A fitted model's guesses for possibly hypothetical materials (not simulated directly)

With ML-r2SCAN, we obtain for CaZnSnN2 in Pnma an amorphous limit of the lattice thermal conductivity of 1.01 W/(m·K).
Calculations on orthorhombic Sr₂Ca₆RhGa in No. 71 with ML-r2SCAN (remark: probably metallic, and in good metals electrons carry most of the heat) yield an amorphous limit of the lattice thermal conductivity of 0.396 W/(m·K).
With ML-r2SCAN, we obtain for tetragonal PtAu₃O₆ in No. 130 (remark: probably metallic, and in good metals electrons carry most of the heat) an amorphous limit of the lattice thermal conductivity of 0.789 W/(m·K).
Calculations on cubic SbGe₇ in No. 215 with ML-r2SCAN (remark: probably metallic, and in good metals electrons carry most of the heat) yield an amorphous limit of the lattice thermal conductivity of 0.661 W/(m·K).
With ML-r2SCAN+rVV10, we obtain for C10H8FMnN3O2 in P-1 an amorphous limit of the lattice thermal conductivity of 0.97 W/(m·K).
Calculations on Mn3Cr3Ga2Te15 in P2/m with ML-r2SCAN+rVV10 (remark: probably metallic, and in good metals electrons carry most of the heat) yield an amorphous limit of the lattice thermal conductivity of 0.367 W/(m·K).
With ML-r2SCAN, we obtain for tetragonal VCu₅Si in No. 123 (remark: probably metallic, and in good metals electrons carry most of the heat) an amorphous limit of the lattice thermal conductivity of 1.15 W/(m·K).
With ML-r2SCAN, we obtain for rhombohedral Hf₄InGeC₂ in No. 166 (remark: probably metallic, and in good metals electrons carry most of the heat) an amorphous limit of the lattice thermal conductivity of 0.92 W/(m·K).